Output of a DFT surrogate for real and hypothetical materials (not calculations)

ML-r2SCAN with HSE06 band edges gives a NbCrN contact to 4H-SiC (0001) (remark: this method failed a lab check) an electron barrier of 1.33 eV. ML-r2SCAN on a learned potential's paths gives Sr vacancy diffusion in Sr7Zn3 [P6_3mc, No. 186] (path: the easiest) a migration barrier of 0.35 eV. ML-r²SCAN predicts that Sr7O(BO3)4 [C2/c, No. 15] has an electronic permittivity of 2.94. ML-r²SCAN predicts that the (101) surface of C3H9N9O2 [P21] (from the bulk band edges) has an ionization energy of 6.62 eV.